Estimates for ideal, clean interfaces

LaTe(100) [Fm-3m] grown on HfPdSn(100) [F-43m] was studied in ML-predicted r2SCAN+rVV10 (remark: this method failed a lab check: work of separation), where its W_sep equals 1.83 J/m².